A fitted model's guesses for real and hypothetical materials (not first-principles results):

formula	symmetry	method	remark	result
ScTaPd2Sn2	Pmn21	ML-DFT-r2SCAN	-	incompressibility 130 GPa
R32 Ni3Se2(10-11) on Pnma PtSi(101)	-	ML-r²SCAN+rVV10	this method failed a lab check	separation work 1.6 J/m^2
cubic FeCo (110)/monoclinic Cu2SiSe3 (010)	-	ML-r²SCAN+rVV10 with HSE06 band edges	this method failed a lab check	n-type SBH 0.4 eV
amorphous Pb0.37Te0.39S0.24	-	ML-DFT-r2SCAN	a learned potential made the glass	εs 32
Ga (010)–1L MoSSe (S side down) interface	-	ML-r²SCAN+rVV10 with HSE06 band edges	this method failed a lab check	n-type SBH 0.4 eV
Bi3 Cd3 Er9 S20 Te1	Pm	ML-r²SCAN+rVV10	-	lattice contribution to the thermal conductivity at 300 K (directional average, single isotope per element, r2SCAN + BTE) 1.4 W/(m·K)
TcTi gate on a-HfO2	-	ML-DFT-r2SCAN	a learned potential made the glass	work of adhesion Wad for rigid separation 3.3 J/m^2
Pd3 Tl1(001) surface	Pmm2	ML-DFT-r2SCAN	-	ΔE_N* (r2SCAN) 1.0 eV
Al1 F5 Mg1	C2/c	ML-DFT-r2SCAN	-	ε_elec from r2SCAN 1.9
Co3Cr2Si3O12	Ia-3d	ML-r²SCAN+U	without LO-TO splitting	ω_max(Γ) 1014 cm-1
PrRuO3	Pnma	ML-r²SCAN+rVV10	-	electron band mass 3 m_0
Be7 Cu24 Te1(110) surface	Pm-3m	ML-DFT-r2SCAN	-	workfunction 4.6 eV